Approximate values from a learned model for real and hypothetical materials (not simulated directly):

## SmSF (001)/RbO (001) heterointerface
ML-r2SCAN+rVV10 with HSE06 band edges results
remark: 4f levels left out
E_v(film) - E_v(substrate): -1.7 eV

## (130)-oriented Mg2Cd2O3Se surface in C2
ML-r2SCAN+rVV10 results
specific surface energy: 1.0 J/m2

## ScRu on diamond(001)
ML-r2SCAN with HSE06 band edges results
remark: this method failed a lab check
electron injection barrier: 4.3 eV

## (100)-oriented NdCu4Ag surface in F-43m
ML-r2SCAN results
work function Φ: 4.0 eV